Estimated by a model fitted to DFT

[ML-r²SCAN] anatase titania, Y(i) diffusion, q = +3: migration barrier = 1.2 eV
[ML-predicted r²SCAN] C (Fd-3m), Si migration by the interstitial mechanism, diamond-cubic, charge +4: migration barrier = 2.76 eV
[estimated r²SCAN] zincblende zinc sulphide, Zr(i) diffusion, q = +4: migration barrier = 1.88 eV
[ML-predicted HSE06] silicon (Si), bromine–vacancy pair moving on the silicon sublattice, q = +2: migration barrier = 2.13 eV